ML estimates for real and hypothetical materials (not calculations).

Q: What does ML-r²SCAN+rVV10 give for bismuth magnesium selenide (Bi2MgSe4) in P-3m1, No. 164?
A: The mean lattice thermal conductivity with one isotope of each element at 300 K by the Boltzmann equation in r2SCAN is 1.96 W/(m K).

Task: estimate the ML-r2SCAN meta-GGA result for the Mn-Zn-Al compound Mn4ZnAl3 in I4/mmm, No. 139.
Answer: shear modulus 68 GPa

Q: What does ML-r²SCAN+D3 give for amorphous Ga–Ge–As–Se (21 at.% Ga, 8 at.% Ge, 9 at.% As and 62 at.% Se) (remark: a learned potential made the glass)?
A: The estimated gap without tail states is 1.73 eV.

Q: What does ML-r²SCAN+rVV10 give for amorphous TeSiZrBaOx (Te:Si:Zr:Ba = 67:19:8:6) (remark: a learned potential made the glass)?
A: The Young's modulus is 47.9 GPa.

Task: estimate the ML model of a dielectric-dependent hybrid+SOC result for the junction between AgNbO3 and LaAlxY1−xO3 (x = 0.5) on NdGaO3(001) (remark: this method failed a lab check).
Answer: hole barrier from the first layer into the second 1.06 eV

Q: What does ML-r2SCAN meta-GGA give for amorphous Y-Si-O-N (cation ratio Y:Si = 51:49, N/(N+O) = 0.17) (remark: a learned potential made the glass)?
A: The estimated gap with tail states is 3.78 eV.

Task: estimate the ML-r2SCAN meta-GGA result for the (111) surface of Fr3P in Pm-3n.
Answer: work function 1.64 eV

Q: What does ML-r²SCAN+rVV10 give for fcc Pd(110) deposited on CsCl-type PrCd(110) (remark: this method failed a lab check)?
A: The work of separation is 3.99 J/m².

Task: estimate the ML-r2SCAN meta-GGA result for NbSbS4 in Cmm2.
Answer: electronic permittivity by r2SCAN 11.6

Task: estimate the ML-r²SCAN+U result for NdScO3 in Pnma (at 300 K).
Answer: isotopically pure lattice thermal conductivity 5.4 W/(m K)

Task: estimate the ML-r2SCAN meta-GGA result for largely disordered LaRe on amorphous HfSiO4 (remark: a learned potential made the glass).
Answer: unrelaxed work of separation 2.93 J/m²

Task: estimate the ML-r²SCAN+rVV10 result for hexagonal NaO(10-10) deposited on rhombohedral AlF3(01-12) (remark: this method failed a lab check).
Answer: work of separation 1.24 J/m²

Task: estimate the ML-r²SCANh result for cesium copper niobium telluride (CsCu2NbTe4) in Pna2_1, No. 33.
Answer: estimated band gap 1.70 eV

Task: estimate the ML-r²SCAN+rVV10 with HSE06 band edges result for Pd(001) on top of Si3N4(10−10) (β-silicon nitride type).
Answer: electron barrier 4.00 eV

Q: What does ML-HSE06 hybrid DFT give for vanadium cobalt fluoride (VCoF7) in P2_1/c, No. 14?
A: The estimated band gap is 2.94 eV.

Q: What does ML-r²SCAN+U+rVV10 give for calcium titanium chloride (CaTiCl5) in C2/c, No. 15?
A: The energy of formation is -2.21 eV/atom.

Q: What does ML-r2SCAN meta-GGA give for the (001) surface of Sr6Si2Se3S in C2/m?
A: The surface energy is 0.62 J/m2.

Task: estimate the ML-r2SCAN meta-GGA result for ZrIr2 deposited on AlN(000-1).
Answer: interface energy 1.92 J/m²

Q: What does ML-r²SCAN+rVV10 with HSE06 band edges give for Fe(110) on top of rutile-structured ZnF2(110)?
A: The electron barrier is 1.65 eV.

Q: What does ML-r²SCAN+rVV10 give for amorphous GaBiTeOx (Ga:Bi:Te = 38:34:28) (remark: a learned potential made the glass)?
A: The Young's modulus is 53 GPa.

Task: estimate the ML-r²SCAN with HSE06 band edges result for a H interstitial (H_i) in sodium indium gallium oxide (NaInGaO4) in R3m, No. 160 (remark: further charges may be stable).
Answer: transition level above valence band (+1/0) 2.22 eV

Task: estimate the ML-DFT (PBEsol) result for a (130) slab of Y-Th-Ru-Pt compound Y4Th3Ru9Pt6 in Cmmm, No. 65.
Answer: surface energy 1.86 J/m2

Task: estimate the ML-r²SCAN+U+rVV10 result for ZrVO4(OH) in Pnma, No. 62.
Answer: energy of formation -2.61 eV/atom

Task: estimate the ML-HSE06 hybrid DFT result for Cr on the Cu site (CrCu) in Rb5Cu6AsO16 in P4mm, No. 99 (remark: further charges may be stable).
Answer: transition level above valence band (+1/0) 1.46 eV

Task: estimate the ML-r²SCAN+rVV10 result for a (001) slab of Ag4SO5 in C2, No. 5.
Answer: surface energy 0.62 J/m2

Task: estimate the ML-r²SCAN+rVV10 result for Cs3AsTe3 in C2/m, No. 12.
Answer: hole mass 2.29 m_e

Task: estimate the ML-r²SCAN+rVV10 result for amorphous As–Sb–Se–S (21 at.% As, 26 at.% Sb, 30 at.% Se and 23 at.% S) (remark: a learned potential made the glass).
Answer: Young's modulus 18.3 GPa

Task: estimate the ML-r2SCAN meta-GGA result for Al10Ga3Si2Ge5 in P42/mmc.
Answer: phonon-limited resistivity at 300 K 20.6 μΩ cm

Task: estimate the ML-r2SCAN meta-GGA result for a neutral N vacancy in Y3MgN in Imma (N-rich).
Answer: defect formation energy 4.34 eV

Task: estimate the ML-r2SCAN meta-GGA result for the crystalline Ca3ReN4–SiO2 interface (remark: a learned potential made the glass; this method failed a lab check).
Answer: effective work function 3.10 eV

Q: What does ML-r²SCAN with HSE06 band edges give for Mg on the O site (MgO) in BaSr2GaO4F in I4/mcm, No. 140 (remark: further charges may be stable)?
A: The transition level above valence band (0/-1) is 4.27 eV.

Q: What does ML-r2SCAN meta-GGA give for Hf6Fe2Pt in R3m?
A: The energy of formation is -0.27 eV/atom.